Surrogate-model predictions

A vanadium interstitial paired with a H interstitial in ferroelectric orthorhombic hafnium oxide was studied in estimated HSE, where its complex binding energy (isolated defects minus complex) for (H_i-vanadium_i)^4- from H_i^- + vanadium_i^3- equals 0.15 eV. N on F's site next to interstitial Co in CaF2 (Fm-3m) was studied in estimated HSE, where its complex binding energy (isolated defects minus complex) for (N_F-Co_i)^2- from N_F^2- + Co_i^0 equals 0.65 eV. Within surrogate HSE, the H-Na pair (H_i–Na_Al) in alpha-alumina is found to have a complex binding energy (isolated defects minus complex) for (Na_Al-H_i)^3- from Na_Al^2- + H_i^- of -0.49 eV. The Y-Cu pair (YTi–CuTi) in anatase (titanium dioxide) was studied in surrogate HSE, where its complex binding energy (isolated defects minus complex) for EF at the CBM equals -0.15 eV.